Estimates, from a fitted model

Columns: ML-estimated band gap [electron volts]; ML-estimated highest Raman-active frequency [cm⁻¹]; ML-estimated Young's modulus E [GPa]; ML-estimated high-frequency relative permittivity; ML-estimated formation enthalpy [eV per atom]
Na2Al2B1.7Y0.3O7 5.01 1261 86 2.33 -2.95
Ge0.19TeSn0.81 0.31 95.0 47.7 39.4 -0.31
Mn0.8Mg0.2O 3.74 419 172 4.26 -2.24
Cs0.97Rb0.03H3As2O7 4.98 2182 35.7 2.54 -1.44
K2Sr3P4O14 (P212121) 6.95 1150 66 2.50 -2.97
NaY0.05Tb0.95Se2 2.93 193 63 5.4 -1.91
Ca2Cu(BO3)2 2.97 1375 97 3.07 -2.70
Ni8Au10B12O41 2.42 1198 130 4.34 -1.47